Surrogate-model predictions

With ML-estimated r2SCAN, we obtain for the interstitial Ta atom with charge +1 in HfZrO4 (ordered ferroelectric) a long-range migration barrier of 2.12 eV. With ML-estimated HSE06, we obtain for the C_Cd-V_Cd pair, q = 0 in CdTe (zinc-blende) a migration barrier of 2.3 eV. With ML-r2SCAN, we obtain for migration of interstitial Mo in In2O3 in Ia-3 (bixbyite, charge +2) a migration energy of 1.66 eV. With ML-estimated HSE06, we obtain for vacancy-mediated O diffusion in GaAs in F-43m (zinc-blende, on As's site, paired with a vacancy of As, charge 0) a hopping barrier for long-range diffusion of 2.68 eV. Calculations on migration of interstitial As in YOF in R-3m (rhombohedral, charge +1) with surrogate r2SCAN yield a rate-limiting migration barrier of 1.55 eV. Calculations on Ru migration by the interstitial mechanism in BeO in P63mc (wurtzite, charge +4) with ML-predicted r2SCAN yield a migration energy of 2.9 eV. Calculations on C on Se moving with a neighbouring V_Se [0] in zinc-blende ZnSe with ML-estimated HSE06 yield a migration barrier of 2.04 eV. Calculations on diffusing Sn interstitials carrying total charge 0 in bulk 2H-WSe2 with estimated r2SCAN yield a kinetic barrier to long-range diffusion of 1.25 eV. With ML-r2SCAN, we obtain for the -5 state of the Fe_Zr-V_Zr pair in ZrO2 (tetragonal) a hopping barrier for long-range diffusion of 2.6 eV. Calculations on the 0 state of interstitial S atoms in litharge-type SnO with surrogate r2SCAN yield a migration energy of 0.85 eV. Calculations on Br_int with charge +1 in orthorhombic YF3 with ML-predicted r2SCAN yield an activation energy for migration of 0.91 eV. Calculations on migration of interstitial molybdenum in GaSb in F-43m (zinc-blende, charge +1) with ML-predicted r2SCAN yield a migration energy of 1.02 eV. With ML-predicted r²SCAN, we obtain for vanadium diffusing interstitially in zinc-blende GaP in F-43m (charge state +3) a migration barrier of 1.48 eV. Calculations on the -2 state of the C_P–V_P complex in InP in F-43m (zinc-blende) with estimated r2SCAN yield a migration barrier of 2.14 eV. With ML-predicted r2SCAN, we obtain for Se substituting O and migrating via a O vacancy in charge state +2 in rutile GeO2 a migration energy of 2.84 eV. With surrogate r2SCAN, we obtain for Co substituting C and migrating via a C vacancy in charge state +1 in 4H-SiC a kinetic barrier to long-range diffusion of 5 eV.